Estimates for ideal, clean interfaces

## I4/mcm Zr$_{2}$Si(101)/P6$_{3}$/mmc WSe$_{2}$(0001)
surrogate r2SCAN+rVV10 results
remark: this method failed a lab check: work of separation
work of separation: 0.87 J/m²

## F$\bar{4}$3m CdS(100)/I4$_{1}$/a BaMoO$_{4}$(001)
surrogate r2SCAN+rVV10 results
work of separation: 0.7 J/m²

## P63mc MoN(10-10) on Pm-3m TmTl(100)
surrogate r2SCAN+rVV10 results
work of separation: 3.52 J/m²

## Im$\bar{3}$m V(110)/Pnma CaTiO$_{3}$(010)
surrogate r2SCAN+rVV10 results
remark: this method failed a lab check: work of separation
work of separation: 2.99 J/m²

## F$\bar{4}$3m NbRuSb(110)/I$\bar{4}$2d AgInSe$_{2}$(101)
surrogate r2SCAN+rVV10 results
work of separation: 1.65 J/m²

## P$\bar{3}$m1 Sb$_{2}$Te(0001)/P6/mmm SrAg$_{5}$(0001)
surrogate r2SCAN+rVV10 results
work of separation: 1.04 J/m²

## Pmmn TaNi$_{3}$(010)/Immm V$_{3}$B$_{4}$(112)
surrogate r2SCAN+rVV10 results
work of separation: 4.8 J/m²

## I4/mcm Ta$_{2}$Si(112)/P6$_{2}$22 NbGe$_{2}$(0001)
surrogate r2SCAN+rVV10 results
work of separation: 3.82 J/m²

## Fm$\bar{3}$m NiSi$_{2}$(111)/Fm$\bar{3}$m Ag(111)
surrogate r2SCAN+rVV10 results
work of separation: 2.02 J/m²

## Fm-3m YB12(100) on R-3 La4Ti3O12(10-14)
surrogate r2SCAN+rVV10 results
remark: this method failed a lab check: work of separation
work of separation: 1.52 J/m²

## Fm$\bar{3}$m Pt(111)/Fm$\bar{3}$m Xe(100)
surrogate r2SCAN+rVV10 results
remark: this method failed a lab check: work of separation
work of separation: 0.3 J/m²

## Pmmn Cu3Ge(001) on I41/amd Mo2N(001)
surrogate r2SCAN+rVV10 results
work of separation: 2.73 J/m²